## In₀.₄₃₇₅Al₀.₅₆₂₅As/GaP heterojunction, pseudomorphic on InP(001)
ML-HSE06 + SOC results
remark: this method failed a lab check
conduction band offset (GaP relative to In₀.₄₃₇₅Al₀.₅₆₂₅As): -0.3 eV

## In0.5625Ga0.4375As0.8125Sb0.1875/In0.8125Ga0.1875P on InP(001)
ML-HSE06 + SOC results
remark: this method failed a lab check
conduction band offset (In₀.₈₁₂₅Ga₀.₁₈₇₅P relative to In₀.₅₆₂₅Ga₀.₄₃₇₅As₀.₈₁₂₅Sb₀.₁₈₇₅): 0.3 eV